orthorhombic TaAg<sub>3</sub>O<sub>2</sub>Te<sub>2</sub> (Cmm2, No. 35) by ML-r2SCAN+rVV10 and r2SCAN → max. longitudinal piezo coefficient d 8.3 pC/N
ScV(P2O7)2 (P1) by ML-r2SCAN+U and HSE06 → max. longitudinal piezo coefficient d 3.6 pC/N
tetragonal Cd<sub>2</sub>ZnMg<sub>3</sub>Te<sub>6</sub> (I-4m2, No. 119) by ML-r2SCAN → max. longitudinal piezo coefficient d 2.5 pC/N
monoclinic TmAsO<sub>3</sub> (C2, No. 5) by ML-r2SCAN → max. longitudinal piezo coefficient d 7.2 pC/N
orthorhombic Ag<sub>2</sub>Al<sub>9</sub>Mg<sub>5</sub>Li<sub>3</sub>P<sub>14</sub> (Pmc2<sub>1</sub>, No. 26) by ML-r2SCAN+rVV10 and r2SCAN → max. longitudinal piezo coefficient d 2.9 pC/N
tetragonal ZnCd<sub>2</sub>CuSe<sub>4</sub> (I-4, No. 82) by ML-r2SCAN+rVV10 and r2SCAN → max. longitudinal piezo coefficient d 5.0 pC/N
monoclinic SnH<sub>5</sub>C<sub>2</sub>AsO<sub>3</sub> (Cc, No. 9) by ML-r2SCAN+rVV10 and r2SCAN → max. longitudinal piezo coefficient d 20.4 pC/N
tetragonal SnCaS<sub>2</sub>O<sub>8</sub> (I-4m2, No. 119) by ML-r2SCAN → max. longitudinal piezo coefficient d 12.4 pC/N
Sc3GaO6 (Cmc21) by ML-r2SCAN → max. longitudinal piezo coefficient d 3.3 pC/N
hexagonal Pb<sub>3</sub>Zn<sub>2</sub>O<sub>8</sub> (P6<sub>3</sub>mc, No. 186) by ML-r2SCAN+U and HSE06 → max. longitudinal piezo coefficient d 4.5 pC/N
Tl3VO4 (P63) by ML-r2SCAN → max. longitudinal piezo coefficient d 16.2 pC/N
monoclinic NiLaCaSrO<sub>6</sub> (Pc, No. 7) by ML-r2SCAN → max. longitudinal piezo coefficient d 2.1 pC/N
triclinic W<sub>3</sub>V<sub>2</sub>O<sub>14</sub> (P1, No. 1) by ML-r2SCAN → max. longitudinal piezo coefficient d 22.4 pC/N
BaCa2La6O12 (P-6) by ML-r2SCAN → max. longitudinal piezo coefficient d 4.0 pC/N
monoclinic Sb<sub>2</sub>O<sub>5</sub> (Cm, No. 8) by ML-r2SCAN → max. longitudinal piezo coefficient d 3.8 pC/N
NiPdO2F6 (P212121) by ML-r2SCAN+U and HSE06 → max. longitudinal piezo coefficient d 1.1 pC/N